ML-r²SCAN+rVV10 gives single-layer MoSSe (S side down) contacted by thallium(0001) an energy per unit area to separate the interface into unrelaxed slabs of 0.5 J/m^2.